Surrogate-model predictions

| compound | space group | system | method | remark | result |
|---|---|---|---|---|---|
| CaF2 | Fm-3m | Sn migration by the interstitial mechanism, fluorite-type, charge +2 | ML-r2SCAN | - | migration barrier 1.72 eV |
| monoclinic ZrO2 | - | V_Zr defect adjacent to N substituting for O | ML-estimated HSE06 | - | binding energy when E_F lies at the host's own trapped hole's level 3.8 eV |
| α-Al2O3 | - | interstitial Cu next to interstitial O | ML-HSE06 | - | binding energy (Fermi level at the conduction band's bottom) 0.17 eV |
| HfSiO4 | I41/amd | As on Hf's site next to a vacancy of Si | estimated HSE06 | shallow levels aren't counted | thermodynamic -3/-5 level above the valence band 5.14 eV |
| ZnS | F-43m | As_S + V_S complex in charge state +1, zinc-blende | ML-predicted r2SCAN | - | migration barrier 1.79 eV |
| rhombohedral LaAlO3 | R-3c | Sb on the Al sublattice next to the Si-on-Al substitution | ML-estimated HSE06 | - | binding energy, neutral complex from neutral partners 0.16 eV |
| beta-Ga2O3 | - | complex of an Ag_Ga substitution and zinc on the gallium site | ML-predicted HSE06 | - | neutral binding energy 0.53 eV |
| rutile SnO2 | - | Li_Sn-W_Sn complex | ML-predicted HSE06 | shallow levels aren't counted | 0/-1 charge-state transition energy above the VBM 1.06 eV |
| α-quartz SiO2 | - | extra, interstitial Fe atom paired with interstitial O | ML-HSE06 | - | binding energy with pair and constituents neutral 3.37 eV |
| Si2N2O | Cmc21 | single Fe atom replacing Si and an interstitial F atom side by side | ML-predicted HSE06 | - | binding energy (positive if they attract) (Fe_Si(-1) + F_i(-1) → Fe_Si–F_i(-2)) -0.32 eV |
| AlN | - | diffusing Ti interstitials carrying total charge +4, wurtzite | ML-r2SCAN | - | rate-limiting migration barrier 2.23 eV |
| 2H-WS2 | - | 1NN complex of Mn at an interstitial site with one Mo atom in place of a host W atom | estimated HSE06 | - | fixed-charge binding energy (q = +1) 0.05 eV |
| zinc-blende InP | - | nearest-neighbor pair of an Y atom occupying an In site and Re at an In site | surrogate HSE06 | shallow levels aren't counted | ε(+2/+1) above the valence band maximum 0.6 eV |
| SiGe, ordered as zinc blende (the real alloy is random) | - | boron substituting for germanium next to a Si_i interstitial | ML-estimated HSE06 | shallow levels aren't counted | +1/-1 charge-state transition energy above the VBM 0.84 eV |
| wurtzite BeO | P63mc | C occupying one O site with an interstitial H atom as its nearest neighbour | surrogate HSE06 | - | binding energy associated with C_O(-1) + H_i(+1) → C_O–H_i(0) 3.58 eV |
| Ge | Fd-3m | P hopping via vacancies, diamond-cubic, on Ge's site, paired with a vacancy of Ge, charge +1 | ML-predicted r2SCAN | - | diffusion barrier 1.35 eV |
| silicon | - | Pd at a Si site next to Pd in place of one Si atom | ML-HSE06 | shallow levels aren't counted | +1/0 charge-state transition energy above the VBM 0.27 eV |
| bulk 2H-molybdenum disulfide | P63/mmc, hexagonal | vanadium interstitial migration, 1+ charge state | ML-predicted r²SCAN | - | migration barrier 1.1 eV |
| ZnO | P63mc | -2 state of the Mn_Zn-V_Zn pair, wurtzite | estimated HSE06 | - | diffusion barrier 1.2 eV |
| cubic CdTe | - | single Si atom replacing Cd as a nearest neighbour of substitutional Si on the Te site | ML-HSE06 | - | reaction energy gain for Si_Cd(+2) + Si_Te(-2) → Si_Cd–Si_Te(0) 1.7 eV |
| wurtzite GaN | P63mc | substitutional As on the N sublattice paired with interstitial Cu | ML-estimated HSE06 | - | binding energy (positive if they attract) (between neutral defects) 0.33 eV |
| bixbyite Y2O3 | - | nearest-neighbor pair of lithium at an yttrium site and substitutional lithium on the yttrium sublattice | ML-estimated HSE06 | - | energy released by the reaction Li_Y(-1) + Li_Y(-1) → Li_Y–Li_Y(-2) 1.04 eV |
| litharge-type SnO | - | hafnium at a tin site next to nitrogen substituting for oxygen | estimated HSE06 | - | equilibrium binding energy at the valence band's top 0.22 eV |
| ZnSe | - | Ti on the Zn site paired with a Zn vacancy [0], zinc-blende | ML-estimated r2SCAN | - | migration barrier 1.55 eV |